# ML estimates

When Rb4IrO5 in P-1 is calculated with ML-PBEsol+U, the optical dielectric constant is 4.30.

We ran ML-HSE06 on a learned potential's paths on Al vacancy hopping in CoGaAl₂O₆ in No. 146 (ion charge: 1, path: the easiest) and found that its migration energy is 2.38 eV.

We ran ML-HSE06 + spin-orbit coupling on the InₓAl₁₋ₓP (x = 0.5)/GaAs₁₋ₓPₓ (x = 0.5625) interface, coherently strained to (001)-oriented In₀.₃₇₅Ga₀.₆₂₅As (remark: this method failed a lab check) and found that its valence band offset Ev(In₀.₅Al₀.₅P) − Ev(GaAs₀.₄₃₇₅P₀.₅₆₂₅) is -0.62 eV.

We ran ML-r²SCAN+rVV10 on LaScTe₃ in No. 62 and found that its compression modulus is 54 GPa.

We ran ML-r²SCAN+U on K₆MnCr₃Br₆Cl₁₀ in No. 58 and found that its formation energy from the elements is -1.75 eV atom⁻¹.

When Gd₃RuI₃ in No. 11 is calculated with ML-r²SCAN+rVV10, the plasma frequency is 0.86 eV.

We ran an ML model of the study of a defect (r²SCAN, against HSE06's band edges) on V_Ag in chalcopyrite silver gallium telluride (remark: further charges may be stable) and found that its E_form (mid-gap Fermi level, growth conditions favoring the defect) is -0.16 eV.

We ran ML-r2SCAN on GeZr2O6 in Cmmm and found that its shear modulus G is 108 GPa.